Q: What does ML-r²SCAN+rVV10 give for La3AlS6 [#36]?
A: The G-modulus is 25.3 GPa.

Task: estimate the ML-r²SCAN+U result for a Na2MgMnH2F4(001) slab [#1].
Answer: surface energy per unit area 0.43 J/m2

Task: estimate the ML-r²SCAN with HSE06 band edges result for the interface between Gd5Si3 and AlGaN2(000-1) (remark: this method failed a lab check; 4f levels left out).
Answer: n-SBH 1.85 eV

Task: estimate the ML-r²SCAN result for Cu2GaBS4 [#121].
Answer: ε_inf 7.48

Task: estimate the ML-r²SCAN with HSE06 band edges result for the interface between Ir and 4H-SiC(000-1) (remark: this method failed a lab check).
Answer: n-SBH 1.08 eV

Task: estimate the ML-PBEsol result for HoMn3B3MoC6N2 [#1].
Answer: bulk elastic modulus 237 GPa

Task: estimate the ML-r²SCAN with HSE06 band edges result for the interface between PtGa2 and AlN(000-1) (remark: this method failed a lab check).
Answer: n-SBH 2.89 eV

Q: What does ML-r²SCAN+rVV10 give for monolayer MoS2 on Pd(111)?
A: The work of adhesion W_adh for rigid separation is 1.46 J/m2.